monoclinic Na6(PO4)2·H2O(201) surface (#15) (from the bulk band edges) was studied in ML-DFT (r2SCAN), where its VBM depth below vacuum equals 5.79 eV. The (001) surface of C12H6KCl4O2S (P21/m) (from the bulk band edges) was studied in ML-hybrid DFT (HSE06), where its VBM depth below vacuum equals 5.14 eV. trigonal CaMg2Sb2(10-12) surface (#164) (from the bulk band edges) was studied in ML-hybrid DFT (HSE06), where its VBM depth below vacuum equals 4.17 eV. monoclinic InVO4(20-1) surface (#12) (from the bulk band edges) was studied in ML-DFT (r2SCAN), where its VBM depth below vacuum equals 7.34 eV. The (0001) surface of YTa3O6 (P6322) (from the bulk band edges) was studied in ML-DFT (r2SCAN), where its VBM depth below vacuum equals 2.55 eV. Within ML-DFT (r2SCAN), orthorhombic Mg3Co4Sn3O14(100) surface (#43) (from the bulk band edges) is found to have a VBM depth below vacuum of 5.49 eV. monoclinic KEuSiS4(10-2) surface (#4) (from the bulk band edges) was studied in ML-r²SCAN+rVV10, where its VBM depth below vacuum equals 5.20 eV. Within ML-hybrid DFT (HSE06), orthorhombic BiVO4(010) surface (#52) (from the bulk band edges) is found to have a VBM depth below vacuum of 6.21 eV. Within ML-DFT (r2SCAN), the (110) surface of Ag2CdGeS4 (I-42m) (from the bulk band edges) is found to have a VBM depth below vacuum of 6.06 eV. triclinic Ba16Ge8O23(1-10) surface (#2) (from the bulk band edges) was studied in ML-DFT (r2SCAN), where its VBM depth below vacuum equals 2.42 eV. triclinic Na3Sr2B5Te3S8(101) surface (#2) (from the bulk band edges) was studied in ML-DFT (r2SCAN), where its VBM depth below vacuum equals 5.41 eV. The (13-3) surface of PaO(BO3) (C2/m) (from the bulk band edges) was studied in ML-DFT (r2SCAN), where its VBM depth below vacuum equals 7.29 eV. The (2-1-13) surface of DyCuSi4BiO12 (P31m) (from the bulk band edges) was studied in ML-DFT (r2SCAN) (remark: 4f levels left out), where its VBM depth below vacuum equals 6.85 eV. Within ML-DFT (r2SCAN), tetragonal GaS(110) surface (#139) (from the bulk band edges) is found to have a VBM depth below vacuum of 4.88 eV. monoclinic Gd2NbO5(001) surface (#12) (from the bulk band edges) was studied in ML-DFT (r2SCAN), where its VBM depth below vacuum equals 3.53 eV. orthorhombic Ba3InAs3(021) surface (#64) (from the bulk band edges) was studied in ML-r²SCAN+rVV10, where its VBM depth below vacuum equals 2.87 eV.